# Surrogate-model predictions (not first-principles results)

compound & space group & system & theory & ionization potential [eV] \\
\hline
Cu$_{2}$AlWO$_{4}$ & P$\bar{3}$m1 & (10$\bar{1}$0) surface plane, from the bulk band edges & ML-HSE06 hybrid DFT & 5.1 \\
chalcopyrite-ordered Ga$_{2}$SbAs & - & (101) surface plane, from the bulk band edges & ML-HSE06 hybrid DFT & 4.8 \\
Sc2P2S6 & P21/c & (010) surface, from the bulk band edges & ML-HSE06 hybrid DFT & 6.7 \\
MnIn$_{2}$Zr$_{2}$S$_{6}$ & C2/m & (10$\bar{1}$) surface plane, from the bulk band edges & ML-r2SCAN meta-GGA & 4.6 \\
K$_{2}$MgH$_{4}$ & Pnma & (100) surface plane, from the bulk band edges & ML-r2SCAN meta-GGA & 4.5 \\
C$_{7}$H$_{12}$O$_{10}$SZn & Cc & (011) surface plane, from the bulk band edges & ML-r2SCAN meta-GGA & 6.5 \\
LiTlSiF$_{6}$ & P312 & (0001) surface plane, from the bulk band edges & ML-r2SCAN meta-GGA & 6.9 \\
LuRhO$_{3}$ perovskite & - & (001) surface plane, from the bulk band edges & ML-HSE06 hybrid DFT & 5.7 \\
Ba$_{4}$As$_{2}$Se & Pbam & (100) surface plane, from the bulk band edges & ML-HSE06 hybrid DFT & 2.8 \\
BiCoTeO$_{6}$ & P$\bar{3}$1c & (0001) surface plane, from the bulk band edges & ML-r2SCAN+U & 5.2 \\
Ag$_{3}$NbO$_{2}$S$_{2}$ & P1 & (001) surface plane, from the bulk band edges & ML-r2SCAN+rVV10 & 5.9 \\
BaLaSbO$_{5}$ & I$\bar{4}$m2 & (112) surface plane, from the bulk band edges & ML-r2SCAN meta-GGA & 6.0 \\